LaICl2 in P21/m, #11 was studied in ML-r2SCAN+rVV10 shifted to the HSE06 gap, where its n(0) equals 2.05.